Machine-learning estimates, not calculations

α-Al2O3 in R-3c, In on Al's site next to S on O's site; estimated HSE; E$_b$ for (In$_\text{Al}$–S$_\text{O}$)[2+] from In$_\text{Al}$[0] + S$_\text{O}$[2+] (isolated defects minus complex): 0.45 eV
monoclinic HfO$_2$, Zr–Mn defect pair (Zr$_\text{Hf}$–Mn$_\text{i}$); ML-estimated HSE; E$_b$ for (Zr$_\text{Hf}$–Mn$_\text{i}$)[3+] from Zr$_\text{Hf}$[0] + Mn$_\text{i}$[3+] (isolated defects minus complex): 0.1 eV
zinc-blende SiC, B–N defect pair (B$_\text{Si}$–N$_\text{i}$); estimated HSE; E$_b$ for Fermi level at the valence band maximum (isolated defects minus complex): 2.97 eV
Si, C–Li defect pair (C$_\text{i}$–Li$_\text{i}$); surrogate HSE; E$_b$ for neutral defects (isolated defects minus complex): 1.34 eV
Al1 N1, Cl–Sn defect pair (Cl$_\text{N}$–Sn$_\text{Al}$); estimated HSE (remark: shallow levels aren't counted); (3+/+) defect level below the bottom of the conduction band: 2.83 eV